Predictions of a model fitted to DFT

Si2Te in P4/nmm
functional: ML-r2SCAN+rVV10
shear modulus of elasticity: 27 GPa

MoO₄Y(112̄) slab in C2/c
functional: an ML model of the study of adsorption in HSE06 (starting from r2SCAN's structures)
OH adsorption energy (HSE06): -0.7 eV

film of Cu₃Au(111) on KMgF₃(110)
functional: ML-r2SCAN+rVV10 with HSE06 band edges
electron Schottky barrier: 3.7 eV

HfSe2S6 in R3
functional: ML-DFT-r2SCAN
shear modulus of elasticity: 9 GPa

AlCd₂LiTe₄ in I4̄2m, V_{Li} center
functional: ML-r2SCAN+rVV10 with HSE06 band edges
remark: further charges may be stable
E(0/1−) - E_VBM: 0.2 eV

amorphous hafnium yttrium oxide (Y/(Hf+Y) = 0.49)
functional: ML-DFT-r2SCAN
remark: a learned potential made the glass
static dielectric constant: 19

Ti₅Te₄ on Si(110), with Y segregated at the interface
functional: ML-r2SCAN with HSE06 band edges
remark: this method failed a lab check
electron Schottky barrier: 0.3 eV

calcium zirconium borate (CaZr(BO₃)₂) in R3̄c
functional: ML-DFT-r2SCAN
effective hole mass: 2.2 m₀

Bi₅Ca₆N₅Sr₉ in Pm
functional: ML-DFT-r2SCAN
remark: without LO-TO splitting
highest optical phonon frequency at Γ: 461 cm⁻¹

dipotassium tetraborate (K₂B₄O₇) in P1̄, B_{K} center
functional: ML-r2SCAN with HSE06 band edges
remark: further charges may be stable
E(1+/0) - E_VBM: 4.2 eV

Al₂AsCuN₄ in I4̄2m
functional: ML-DD-RSH-CAM with spin-orbit coupling
estimated electronic band gap: 3.3 eV

Fe(110) on TiAl-ended Ti3AlN(001) (antiperovskite structure)
functional: ML-r2SCAN+rVV10
remark: this method failed a lab check
work of separation: 3.7 J/m^2

amorphous HfWON (33.7 at.% Hf, 2.5 at.% W, 41.5 at.% O and 22.3 at.% N)
functional: ML-r2SCAN+rVV10
remark: a learned potential made the glass
modulus of elasticity: 159 GPa

V28Zn8Ni4Ir5Rh35 in C2/m
functional: ML-DFT-r2SCAN
shear modulus of elasticity: 97 GPa

InAs/AlP0.25Sb0.75 on AlAs0.4375Sb0.5625(001)
functional: ML-HSE06+SOC
remark: this method failed a lab check
ΔE_c (second layer relative to the first layer): 1.1 eV

NiZnGa4 in I41/amd, (112) surface
functional: ML-DFT-r2SCAN
r²SCAN ΔE_ads(F): -0.9 eV

Ga₂GeSiW₂ in P1̄
functional: ML-DFT-r2SCAN
bulk resistivity at room temperature: 54 μΩ-cm

CuAu(101) on ThO2(111) (fluorite structure)
functional: ML-r2SCAN+rVV10 with HSE06 band edges
electron Schottky barrier: 2.9 eV

HfNb₅RhTe₄Zr(013) slab in Immm
functional: ML-DFT-r2SCAN
electron work function: 3.7 eV

Li₂Pd₈Sn₃Zn₃ in P4̄2m
functional: ML-r2SCAN+rVV10
shear modulus of elasticity: 32 GPa

C₃Hf₃NV(310) slab in I4₁32
functional: an ML model of the study of adsorption in HSE06 (starting from r2SCAN's structures)
ΔE_F* (HSE06): -1.8 eV

Zn2PdIrS5 in Cmcm
functional: ML-r2SCAN+rVV10
E_f: -0.5 eV per atom

amorphous silicon germanium barium oxide (Ge/(Si+Ge+Ba) = 0.34, Ba/(Si+Ge+Ba) = 0.1)
functional: ML-DFT-r2SCAN
remark: a learned potential made the glass
static dielectric constant: 5.8

MgHPO₃·6H₂O in R3
functional: ML-DFT-HSE06
estimated electronic band gap: 7.3 eV